Neural-network predictions for known or invented materials.

| formula | space group | method | remark | result |
|---|---|---|---|---|
| triclinic C24H10F10Hg | P-1 | ML-HSE06 hybrid DFT | - | predicted band-gap energy 3.61 eV |
| monolayer Bi2Se3 on Sc(0001) | - | ML-r2SCAN+rVV10 | - | unrelaxed interfacial cleavage energy 5.70 J/m^2 |
| La3Mo2Au4 | Cmmm | ML-r2SCAN meta-GGA | - | free-carrier plasma frequency 3.02 eV |
| amorphous Si50Y38Ta12 oxynitride with 12% N | - | ML-HSE06 hybrid DFT | a learned potential made the glass | predicted E_gap (incl. tail states) 4.56 eV |